Rough figures, taken from calculations and perturbed at random

cubic GaAs, In_Ga–Te_As complex
functional: approximate hybrid DFT (HSE06)
binding energy Eb for In_Ga× + Te_As• -> (In_Ga-Te_As)• (energy released on pairing): 0.02 eV

diamond cubic Si, Al_Si–B_Si complex
functional: approximate hybrid DFT (HSE06)
binding energy Eb for Al_Si′ + B_Si′ + h⁺ -> (Al_Si-B_Si)′ (energy released on pairing): 0.34 eV

monoclinic HfO2 [P21/c], Sn on Hf's site next to W on Hf's site
functional: approximate hybrid DFT (HSE06)
binding energy Eb for Sn_Hf× + W_Hf•• -> (Sn_Hf-W_Hf)•• (energy released on pairing): -0.01 eV

2H-WS2 [P6_3/mmc, #194], H_i–H_i complex
functional: approximate hybrid DFT (HSE06)
binding energy Eb for neutral pair from neutral constituents (energy released on pairing): 2.98 eV

baddeleyite (ZrO2), C_O–Ta_Zr complex
functional: approximate hybrid DFT (HSE06)
binding energy Eb for Fermi level in the middle of the gap (energy released on pairing): -0.49 eV

w-AlN, S_N–Sc_Al complex
functional: approximate hybrid DFT (HSE06)
binding energy Eb for neutral pair from neutral constituents (energy released on pairing): -0.05 eV

wurtzite GaN, Al_Ga–v_N complex
functional: approximate hybrid DFT (HSE06)
binding energy Eb for Fermi level in the middle of the gap (energy released on pairing): -0.43 eV

quartz (SiO2) [P3_221, #154], N_O–Na_i complex
functional: approximate hybrid DFT (HSE06)
remark: the host may rearrange around N_O–Na_i(-2); some electrons of N_O–Na_i(-2) may be the host's own; the host may rearrange around Na_i(-1)
binding energy Eb for N_O′ + Na_i′ -> (N_O-Na_i)′′ (energy released on pairing): -0.46 eV

β-Ga2O3, Ge_Ga–Mg_Ga complex
functional: approximate hybrid DFT (HSE06)
binding energy Eb for Ge_Ga• + Mg_Ga× -> (Ge_Ga-Mg_Ga)• (energy released on pairing): 0.2 eV

MgO [Fm-3m, #225], Ga_Mg–Sc_Mg complex
functional: approximate hybrid DFT (HSE06)
binding energy Eb for neutral pair from neutral constituents (energy released on pairing): 1.16 eV

alpha-Al2O3, La_Al–Zr_Al complex
functional: approximate hybrid DFT (HSE06)
binding energy Eb for La_Al• + Zr_Al• -> (La_Al-Zr_Al)•• (energy released on pairing): -0.15 eV

HfSiO4 [I41/amd], N on O's site next to Y on Hf's site
functional: approximate hybrid DFT (HSE06)
remark: the host may rearrange around N_O–Y_Hf(+1)
binding energy Eb for N_O•• + Y_Hf′ -> (N_O-Y_Hf)• (energy released on pairing): 0.95 eV